Approximate values from a learned model for possibly hypothetical materials (not first-principles results):

crystal & space group & case & theory & remark & result \\
\hline
As$_{3}$RbSn$_{3}$ & Pnma & 300 K & ML-r2SCAN+rVV10 & - & 100 × τ$_{4ph}$⁻¹/τ$_{total}$⁻¹ for heat-carrying modes 11.1 \\
Zr3TiO8 & I-42m & interstitial O, in the growth that favours it most & ML-r2SCAN with HSE06 band edges & further charges may be stable & formation energy at the VBM for charge state -1 5.57 eV \\
non-crystalline Sr–Zr–Sc (54 at.% Sr, 27 at.% Zr and 19 at.% Sc) & - & - & ML-r2SCAN & a learned potential made the glass & ⟨CN⟩ 11.6 \\
Fe$_{4}$GaIn$_{4}$NbP$_{2}$W$_{4}$ & P$\bar{6}$m2 & - & ML-r2SCAN & - & theoretical density 10.5 g cm⁻³ \\
Cr$_{2}$O$_{9}$Sr$_{3}$Te & P$\bar{3}$m1 & - & ML-r2SCAN+U & - & single-crystal elastic constant C13 96 GPa \\
Al$_{4}$Au$_{3}$Ca$_{2}$Ga & P$\bar{4}$m2 & - & ML-r2SCAN & - & cohesive energy including spin-orbit coupling 3.84 eV atom⁻¹ \\
CoGeTeO6 & P42nm & - & ML-r2SCAN+U & - & ferromagnetic stabilization energy relative to the lowest competing magnetic order -6 meV per magnetic atom \\
UMoH8O10 & I4/m & - & ML-r2SCAN shifted to the HSE06 gap + SOC & - & Abbe number (ν$_{d}$) 30.7 \\
Ba2CeOF6 & Cc & - & ML-r2SCAN & - & maximum longitudinal piezoelectric coefficient e$_{33}$* 0.72 C m⁻² \\
Ca$_{2}$Fe$_{10}$MnSi$_{9}$Y$_{2}$ & R3m & - & ML-r2SCAN & - & interband ε$_{2}$ averaged over 800–2500 nm 31.8 \\
Au2RhIn & P4/mmm & - & ML-r2SCAN & - & C$_{abs}$/V of a small sphere in water (400–700 nm) 14.8 μm²/μm³ \\
Ce$_{9}$Na$_{16}$Ni$_{2}$O$_{30}$S & Immm & - & ML-r2SCAN & - & predicted direct gap E$_{g}$^dir 0.82 eV \\
C$_{3}$H$_{7}$O$_{5}$P & P2$_{1}$/c & - & ML-r2SCAN + SOC & - & conduction-band spin splitting 0.0 meV \\
Cs$_{2}$Li$_{2}$Se$_{4}$Th & C2/m & - & ML-r2SCAN & - & r2SCAN-calculated gap in the absence of spin-orbit effects 2.51 eV \\
Cl$_{3}$F$_{2}$La$_{3}$O$_{5}$Pr$_{2}$ & P$\bar{1}$ & 300 K & ML-r2SCAN & - & median heat-carrier lifetime 8.4 ps \\
CuPd$_{11}$Tl$_{12}$ & Fmmm & - & ML-r2SCAN & - & saturation magnetisation μ_0M_s 0.019 T \\
Zn2TiWO6 & P21/c & - & ML-r2SCAN+U & - & single-crystal elastic constant C12 167 GPa \\
Li$_{4}$S$_{5}$U & I4/m & - & ML-r2SCAN & - & phonon free energy F$_{ph}$(50 K) 38.5 meV per atom \\
BiTe$_{6}$Zn$_{3}$ & R$\bar{3}$ & - & ML-r2SCAN & - & phonon free energy F$_{ph}$(298 K) -67 meV per atom \\
In$_{2}$Pd$_{3}$Rh$_{3}$ & Pmmm & - & ML-r2SCAN & - & single-crystal elastic constant C11 225 GPa \\
Cr4GaIr & F-43m & - & ML-r2SCAN & - & imaginary dielectric function ε$_{2}$ (interband only) at 2 eV 37.1 \\
CuMg7Hg8O16 & C2/m & - & ML-r2SCAN & - & phonon contribution to the static permittivity 4.50 \\
Pt$_{12}$SnV$_{3}$ & P4/mmm & - & ML-r2SCAN & - & color coordinate L* 82.5 \\
AuF$_{6}$Li$_{3}$ & P2$_{1}$/c & - & ML-r2SCAN + SOC & - & energy separation of the spin-split valence bands 0.00 meV \\